Rough figures, taken from calculations and perturbed at random.

Approximate r²SCAN puts the migration energy barrier Em parallel to the (0 0 1) plane for the fluorine–vacancy pair moving on the oxygen sublattice in tetragonal zirconia (No. 137, tetragonal, charge state +3) (remark: The guest and the vacancy have formal charges of one sign, so they may repel, and be kept together only by the definition) at 0.5 eV.
For S migration by the vacancy mechanism in SiO2 (P3221, α-quartz, on O's site, paired with a vacancy of O, charge +2) (remark: r2SCAN's barrier changed by +0.54 eV from the smaller supercell to the larger, so it may not be converged in the cell's size; The r2SCAN search in 72 sites also met a path whose top is at only about 2.7 eV; The lowest form's or the saddle's largest moves, in the smaller cell and then in HSE06, add up to over 0.8 Å, so HSE06's value is less sure), approximate r²SCAN gives the energy barrier for three-dimensional migration as about 3.80 eV.
Density functional theory with approximate r²SCAN puts the lowest energy found relative to the nearest-neighbour configuration for defects 3.62 Å apart in charge state +3 for F on C's site next to Ge on Si's site in 4H-SiC (P63mc) at about 0.23 eV.
The approximate HSE value of the pairing energy for N_O^- + V_Al^3- ⇌ (N_O–V_Al)^4- (positive means attraction) for a missing aluminum atom paired with a nitrogen-on-oxygen substitution in α-alumina (No. 167) (remark: N_O–v_Al(-4) may not be converged; N_O–v_Al can rearrange into a lower defect; v_Al can rearrange into a lower defect) is -1.2 eV.
With the approximate r2SCAN (VASP, relaxed, k points: 4) functional, the bulk-to-site segregation energy for the gallium impurity occupying silicon site 1 in plane 3, surrounded by 4 Si, at an amorphous Ti0.50Si0.50 contact on silicon (sample 2) works out to -0.87 eV.
The value we adopt for the approximate r2SCAN with HSE06 band edges hole Schottky barrier of ScNiSi on top of 4H-SiC (0001) (remark: this method failed its lab check) is about 2.13 eV.
The value we adopt for the approximate r²SCAN lowest energy found relative to the nearest-neighbour configuration for defects 4.3 Å apart in charge state +1 of a missing oxygen atom paired with a zinc-on-indium substitution in c-indium oxide is 1.1 eV.
Q: What is the approximate r2SCAN (Ansatz, unrelaxed, spin orbit: False) ΔΦBn for antimony incorporated interstitially in an amorphous Ti0.50Si0.50 film contacting Si (site 1 of sample 23, with 4 titanium and 5 silicon neighbors)? A: about -0.22 eV.
In the case of Zn substituting for Al or Ga at the Al0.5Ga0.5As/GaAs(001) interface (sheet concentration of 1.56×10¹⁴ atoms/cm²), the segregation energy E_seg from the GaAs interior from approximate HSE is 0.06 eV.
Within the approximate r2SCAN+rVV10 with HSE06 band edges approximation, the ΔEc (film relative to the substrate) for a ZnSb (001) [Pbca]/Sb2Te3 (0001) [R-3m] junction takes the value 0.8 eV.
For Se_Ge or Se_Si at the Si0.5Ge0.5/Ge(001) heterointerface (sheet concentration of 1.55×10¹⁴ atoms/cm²) (remark: the alloy is an ordered stand-in), we find the approximate r²SCAN segregation energy E_seg from the Si0.5Ge0.5 interior to be about 0.05 eV.
The short answer is that the approximate r2SCAN (VASP, on a learned potential's structure, cutoff ev: 450, mesh ang: 32, semicore: True) average segregation energy per defect for the Σ3(111) grain boundary of molybdenum with solute S in interstice 1 is about -2.6 eV.
Approximate HSE | Cu on Zn's site next to Sn on Zn's site in wurtzite ZnO (P63mc) | pairing energy for neutral defects (positive means attraction) | about 0.62 eV
